Values estimated by a neural network for known or invented materials (not calculations)

With an ML model of the study of adsorption in HSE06+D4 (starting from r2SCAN's structures), we obtain for the CoVO₄(0 1 1̄) surface (space group #2) an adsorption energy of H2O by HSE06+D4 of -1.10 eV.
Calculations on Gd4Mn3O4Se5 (space group P-1) with ML-r2SCAN meta-GGA yield a predicted band gap of 1.67 eV.